Estimated by a model fitted to DFT

monoclinic zirconium(IV) oxide, nearest-neighbor W_Zr–C_i pair; estimated hybrid DFT (HSE06) (remark: shallow levels aren't counted); (5+/4+) CTL below the CBM: 2.94 eV
HfO2 (Pca21), S on O's site next to Ta on Hf's site; surrogate hybrid DFT (HSE06); E_bind (positive means attraction) for S_O[0] + Ta_Hf[3−] ⇌ (S_O-Ta_Hf)[3−]: 1.03 eV
theta-aluminum(III) oxide, nearest-neighbor As_O–Sc_Al pair; ML-predicted hybrid DFT (HSE06); E_bind (positive means attraction) for As_O[3+] + Sc_Al[0] ⇌ (As_O-Sc_Al)[3+]: 0.48 eV
4H-carborundum, Si-vacancy-assisted migration of Si-site Zn, 3- charge state; surrogate DFT (r2SCAN); migration barrier: 3.2 eV
α-quartz SiO2 (P3221), interstitial Cr next to interstitial F; surrogate hybrid DFT (HSE06); E_bind (positive means attraction) for n-type limit, EF = Ec: -0.01 eV